Estimates, from a fitted model

AgZn2BiSe4, ML-estimated room-temperature thermal conductivity: 1.95 W m⁻¹ K⁻¹ (RT)
Co0.8Zn0.2Sb2MoO7, ML-estimated bandgap: 2.02 eV (RT)
Cs3S4, ML-estimated atomic volume: 37.0 Å³ per atom (RT)
CsGaAl3H13, ML-estimated heat of formation: -0.10 eV/atom (RT)
SrMg2AlP3, ML-estimated bandgap: 1.49 eV (RT)
NdRuSb, ML-estimated electrical resistivity: 11.2 μΩ-cm (RT)
Rb3BrF8, ML-estimated elastic constant C12: 9.6 GPa (RT)
CdGa1.7In0.3S4 (I-4), ML-estimated lattice parameter c: 13.0 Å (RT)